These calculated values have been blurred a little, so none is exact.

The table lists the approximate HSE06 (3+/1+) defect level below the bottom of the conduction band for As on N's site next to C on Ga's site in wurtzite GaN (P63mc) (remark: As_N–C_Ga(+1) can rearrange into a lower defect; As_N–C_Ga can rearrange into a lower defect) as about 3.10 eV.
We consider Y on Ca's site next to interstitial F in CaF2 (Fm-3m) (remark: the host may rearrange around Y_Ca–F_i(-1)), for which the approximate HSE06 (0/1-) defect level below the bottom of the conduction band is about 0.36 eV.
For S for Ge in the film (site 3, with 4 Ti and 3 Si as neighbours) at a contact of amorphous Ti0.50(Si,Ge)0.50 on Si0.5Ge0.5, wide sample 3, we find the approximate HSE06+SOC electron barrier height shift to be about -0.02 eV.
Checked the approximate r2SCAN (VASP, relaxed) electron barrier height shift for the P-on-Ge defect in atomic layer 3 (site 3, next to 3 Ge and 1 Si atoms) of the Si0.5Ge0.5/amorphous Ti0.33(Si,Ge)0.67 junction, sample 4 and got about -0.3 eV.
Approximate HSE06 puts the (2+/1+) defect level above the top of the valence band for a magnesium-on-zirconium substitution in baddeleyite (ZrO2) (remark: the host may rearrange around Mg_Zr(+2); the host may rearrange around Mg_Zr(+1)) at about 0.08 eV.
System: vacancy-mediated magnesium diffusion on the tungsten sublattice in W (Im-3m, #229, bcc); functional: approximate r2SCAN; vacancy formation energy: about 3.91 eV.
With exchange and correlation described by approximate r2SCAN, the vacancy–solute binding energy (positive values indicate attraction) for Mo migration by the vacancy mechanism in Rh (Fm-3m, fcc, on Rh's site, paired with a vacancy of Rh) is about -0.10 eV.
What does approximate HSE06 give for the (0/1-) defect level below the bottom of the conduction band of Y on Al's site next to a vacancy of Al in α-Al2O3 (R-3c) (remark: Y_Al–v_Al can rearrange into a lower defect)? about 6.19 eV.
When vacancy-mediated germanium diffusion on the platinum sublattice in Pt (Fm-3m, #225, fcc) is treated with approximate r2SCAN, the vacancy formation energy is 0.73 eV.
For interstitial vanadium diffusion in LaAlO3 (R-3c, #167, rhombohedral, charge state +2, unpaired electrons: 3), approximate r2SCAN gives the upper bound on the 3D migration barrier as 0.61 eV.
Within the approximate r2SCAN (VASP, unrelaxed) approximation, the electron barrier height shift for Si0.5Ge0.5 contacted by amorphous Ti0.50(Si,Ge)0.50 with arsenic substituted for germanium at site 17 of the film (adjacent to 5 Ti, 1 Ge and 3 Si, wide sample 3) takes the value about 0.05 eV.
The approximate r2SCAN functional places the dopant energy on the Ga lattice site in the second GaSb atomic layer from the interface, relative to the primary interface site for the InAs/GaSb(001) heterojunction with an interfacial Mg_Ga defect (1.33×10¹⁴ per cm²) at about 0.0 eV.
Next is a complex of substitutional nitrogen and substitutional magnesium in cubic diamond (C), where approximate r2SCAN puts the binding energy of the complex for Mg_C′ + N_C^{•} -> (Mg_C–N_C)^{×} (isolated defects minus complex) at 4.4 eV.
According to approximate HSE06, the metastable (3-/4-) defect level above the top of the valence band for Sr on La's site next to a vacancy of Al in rhombohedral LaAlO3 (R-3c) equals about 0.9 eV.
We consider a complex of a boron-on-silicon substitution and a boron-on-silicon substitution in beta-SiC, for which the approximate HSE06 (0/1-) defect level below the bottom of the conduction band is about 1.24 eV.
Next is vacancy-mediated oxygen diffusion on the carbon sublattice in SiC (P63mc, #186, 4H, charge state +2), where approximate r2SCAN puts the max. E_TS over solute jumps at about 2.28 eV.
